Estimates, from a fitted model

# ML-estimated lattice constant a [Å]; ML-estimated Debye temperature [kelvin]; ML-estimated average volume per atom [Å³]; ML-estimated formation enthalpy [eV per atom]
Co2P2Rb (I4/mmm, no. 139) = 3.734 315 18.62 -0.61
EuBi2FO4 (P4/mmm, no. 123) = 4.062 277 15.29 -2.28
Zr3Co2N (P4132, no. 213) = 7.44 354 15.19 -0.84
Rb2FeF6 (Fm-3m, no. 225) = 8.12 195 16.91 -2.67
TeGa5Co (P4/mmm) = 5.270 273 18.82 -0.26
KIn2Se3Br (Fd-3m, no. 227) = 10.06 148 31.3 -0.99
Tl2SnAs1.92Sb0.08S6 (P-3, no. 147) = 7.08 179 25.4 -0.35
Rb3AuS2 (R-3c, no. 167) = 8.67 135 35.2 -1.08
La3Co4Sn9.1In3.9 (Pm-3n) = 8.13 252 22.7 -0.43
Zr5AlTl0.15Sb2.85 (P63/mcm, no. 193) = 8.98 308 21.3 -0.83
KMo3I7 (P-31c, no. 163) = 10.96 107 36.2 -0.61
Sr1.11Ba0.89CoO2Cu2S2 (I4/mmm) = 4.028 267 16.54 -1.61
TiZn1.11Ga1.89 (Pm-3m, no. 221) = 3.783 420 15.38 -0.40
Li3Zn (Fm-3m) = 6.39 283 17.07 -0.10
Er2Al4Si0.1Ge1.9Fe (I4/mmm, no. 139) = 4.113 352 18.22 -0.61
NiF3 (R-3c, no. 167) = 4.725 400 10.98 -1.86
YH6Pd3 (R32, no. 155) = 6.48 289 9.34 -0.32
Ni0.07Pd0.93 (Fm-3m, no. 225) = 4.975 283 14.58 -0.01
Ni3PtC12SO12 (P63, no. 173) = 10.39 288 16.68 -0.66
Er3ZrBi5 (P63/mcm, no. 193) = 8.92 171 27.3 -0.78
CI3 (P63/m, no. 176) = 8.02 109 36.3 0.34
Ag10Zn2Sb4Se13 (I-43m, no. 217) = 10.70 149 24.1 -0.26
NiH12I2O14 (P-3) = 6.71 348 9.24 -0.78
Co1.26Cr0.74FeP (Fm-3m, no. 225) = 7.40 452 11.21 -0.46
K3RhN6O12 (Fm-3m, no. 225) = 9.26 258 13.99 -0.72
YbInIr (F-43m, no. 216) = 7.38 196 20.7 -0.62
Ca2NbN3 (Fm-3m, no. 225) = 6.36 450 15.26 -1.34
SrIrSi (P213) = 6.62 237 21.9 -0.80
Li9S2.9N1.1 (Pm-3m, no. 221) = 5.177 601 12.77 -1.14
ErCu2Sn (Fm-3m) = 6.55 282 17.87 -0.47
Mn1.56Cd1.44TeO6 (R-3, no. 148) = 8.83 378 12.63 -1.63
Ca3Sm2Al (P63/mmc, no. 194) = 6.73 221 34.4 -0.20